Surrogate-model predictions

Within ML-predicted HSE06, Hf substituting for Ga in the first coordination shell of substitutional Ca on the Ga site in wurtzite GaN is found to have a binding energy, neutral complex from neutral partners of 3.28 eV.
Within estimated HSE, a pair made of the vanadium interstitial and the Cu interstitial in diamond cubic silicon (space group Fd-3m) is found to have a binding energy (positive if they attract) (Fermi level at mid-gap) of 0.18 eV.
Interstitial Zn beside Ti on the Zn site in B4 ZnO was studied in surrogate HSE06, where its binding energy (positive if they attract) (Ti_Zn(+2) + Zn_i(+2) → Ti_Zn–Zn_i(+4)) equals -1.72 eV.
B on Hf's site next to a vacancy of O in monoclinic HfO2 was studied in estimated HSE06, where its binding energy in the neutral charge state equals 4.14 eV.